Surrogate-model predictions

| Formula | Space group | System | Method | Remark | Result |
|---|---|---|---|---|---|
| zinc-blende ZnSe | F-43m | vacancy-mediated arsenic diffusion on the selenium sublattice, +1 charge state | ML-DFT-r2SCAN | - | migration barrier 1.8 eV |
| wurtzite ZnO | P63mc | pair made of a tellurium-for-oxygen substitution and a lithium-for-zinc substitution | ML-DFT-HSE06 | - | pairing energy (neutral defects, positive means attraction) 1.65 eV |
| diamond-cubic Ge | Fd-3m | pair made of lithium at an interstitial site and cobalt at an interstitial site | estimated DFT-HSE06 | - | pairing energy ((Co_i–Li_i)^{2+} formed from Co_i^{+} + Li_i^{+}, positive means attraction) -0.18 eV |
| baddeleyite (ZrO2) | - | pair made of lithium at an interstitial site and a titanium-for-zirconium substitution | ML-predicted DFT-HSE06 | - | pairing energy ((Ti_Zr–Li_i)^{2+} formed from Ti_Zr^{+} + Li_i^{+}, positive means attraction) 0.27 eV |
| bixbyite Sc2O3 | Ia-3 | migration of the fluorine interstitial, -1 charge state | ML-estimated DFT-r2SCAN | - | migration barrier 1.72 eV |
| 4H-SiC | P63mc | As on Si's site next to Sb on C's site | estimated DFT-HSE06 | - | pairing energy (Fermi energy at the valence band edge, positive means attraction) -0.54 eV |
| monoclinic Ga2O3 | - | pair made of copper at an interstitial site and a gallium vacancy | estimated DFT-HSE06 | - | pairing energy (neutral defects, positive means attraction) 6.49 eV |
| diamond (C) | - | pair made of cobalt at an interstitial site and chlorine at an interstitial site | ML-estimated DFT-HSE06 | - | pairing energy (Fermi energy at the conduction band edge, positive means attraction) 1.6 eV |
| theta-Al2O3 | - | pair made of a phosphorus-for-aluminum substitution and a nitrogen-for-oxygen substitution | ML-estimated DFT-HSE06 | - | pairing energy ((N_O–P_Al)^{2+} formed from N_O^{0} + P_Al^{2+}, positive means attraction) 0.41 eV |
| w-AlN | - | pair made of interstitial aluminum and an yttrium-for-aluminum substitution | ML-DFT-HSE06 | - | pairing energy ((Y_Al–Al_i)^{+} formed from Y_Al^{0} + Al_i^{+}, positive means attraction) 0.51 eV |
| ordered Hf0.5Zr0.5O2 | Pc | pair made of an yttrium-for-zirconium substitution and a boron-for-hafnium substitution, compositionally ordered alloy | ML-estimated DFT-HSE06 | - | pairing energy ((B_Hf–Y_Zr)^{+} formed from B_Hf^{+} + Y_Zr^{0}, positive means attraction) 1.36 eV |
| zinc-blende AlAs | F-43m | migration of the tantalum interstitial, neutral | ML-predicted DFT-HSE06 | - | migration barrier 1.84 eV |
| hexagonal La2O3 | - | pair made of chromium at an interstitial site and an iodine-for-oxygen substitution | ML-DFT-HSE06 | - | pairing energy ((I_O–Cr_i)^{2-} formed from I_O^{-} + Cr_i^{-}, positive means attraction) 0.66 eV |
| polar orthorhombic HfO2 | Pca21 | pair made of an oxygen vacancy and a nickel-for-hafnium substitution | surrogate DFT-HSE06 | - | pairing energy ((Ni_Hf–V_O)^{3-} formed from Ni_Hf^{3-} + V_O^{0}, positive means attraction) 0.97 eV |
| α-quartz SiO2 | P3221 | interstitial Fe next to interstitial H | surrogate DFT-HSE06 | shallow levels aren't counted | (2+/+) charge transition level below the CBM 5.46 eV |
| bixbyite In2O3 | - | pair made of a silicon-for-indium substitution and a lithium-for-indium substitution | surrogate DFT-HSE06 | shallow levels aren't counted | (+/0) charge transition level below the CBM 1.63 eV |
| tetragonal SnO | - | pair made of lithium at an interstitial site and a carbon-for-oxygen substitution | estimated DFT-HSE06 | - | pairing energy (Fermi energy at the conduction band edge, positive means attraction) 0.28 eV |
| bulk 2H-WS2 | P63/mmc | migration of the lithium interstitial, +1 charge state | surrogate DFT-r2SCAN | - | migration barrier 0.58 eV |
| tetragonal SrTiO3 | - | pair made of a tin-for-titanium substitution and a nitrogen-for-oxygen substitution | ML-DFT-HSE06 | - | pairing energy ((N_O–Sn_Ti)^{5+} formed from N_O^{5+} + Sn_Ti^{0}, positive means attraction) 0.1 eV |
| cubic Y2O3 | Ia-3 | pair made of a magnesium-for-yttrium substitution and a germanium-for-yttrium substitution | ML-DFT-HSE06 | - | pairing energy ((Ge_Y–Mg_Y)^{3-} formed from Ge_Y^{2-} + Mg_Y^{-}, positive means attraction) -0.24 eV |
| β-Si3N4 | P63/m | pair made of a titanium-for-silicon substitution and a selenium-for-nitrogen substitution | surrogate DFT-HSE06 | - | pairing energy ((Se_N–Ti_Si)^{+} formed from Se_N^{+} + Ti_Si^{0}, positive means attraction) 0.18 eV |
| diamond cubic Si | Fd-3m | pair made of tellurium on a lattice site and chlorine on a lattice site | ML-estimated DFT-HSE06 | shallow levels aren't counted | (2+/+) charge transition level above the VBM 0.47 eV |
| InGaZnO4 | P2/m | pair made of a tantalum-for-indium substitution and a cadmium-for-zinc substitution, compositionally ordered alloy | ML-estimated DFT-HSE06 | - | pairing energy (Fermi energy at the conduction band edge, positive means attraction) 0.14 eV |
| fcc Ag | Fm-3m | vacancy-mediated potassium diffusion on the silver sublattice | estimated DFT-r2SCAN | - | migration barrier 1.07 eV |